the Cs-Np compound CsNp2 in Cmmm was studied in ML-DFT-r2SCAN, where its ferromagnetic stabilization energy relative to the lowest competing magnetic order equals -55 meV per magnetic atom.

Within ML-DFT-r2SCAN, the (100) surface of Cs6SrTb2CdSbF13 in P4/nmm (from the bulk band edges) (remark: 4f levels left out) is found to have an electron affinity (EA) of 0.81 eV.

InTlWS4 in P21212 was studied in ML-r2SCAN+rVV10, where its predicted E_gap with SO coupling equals 1.37 eV.

Within ML-DD-RSH-CAM, zinc-site lithium in Zn4Te3Se in P-43m (remark: further charges may be stable) is found to have a (-1/0) level's depth below the conduction band minimum of 2.13 eV.

Within ML-DFT-r2SCAN, CrTiNiIr in F-43m is found to have a Debye temp. of 345 K.

Within ML-DFT-r2SCAN, Rh2PdGa8 in P-1 is found to have a λ at the reflectance dip of 513 nm.

The (010) surface of C9H7InO7 in P-1 was studied in ML-r2SCAN+rVV10, where its predicted surface band gap equals 2.84 eV.

the Ba-Ag-Pt compound Ba3Ag4Pt4 in Immm was studied in ML-DFT-r2SCAN, where its bulk modulus under hydrostatic loading equals 72 GPa.

the V-Mo-Rh-Pt compound VMoRhPt in I-4m2 was studied in ML-DFT-r2SCAN, where its cohesive energy including spin-orbit coupling equals 5.58 eV/atom.

Na3GdI3Cl3 in R3 was studied in ML-r2SCAN+rVV10, where its net magnetic moment μ equals 0.687 Bohr magnetons per atom.

Within ML-DFT-r2SCAN, NiSiTe in Pca21 is found to have a phonon zero-point energy EZP of 37.8 meV/atom.

Within ML-r2SCAN+rVV10 with HSE06 band edges, the TaRu(110) (P4/mmm)/BAs(100) (F-43m) interface (remark: this method failed a lab check) is found to have a Schottky barrier Φp of 0.44 eV.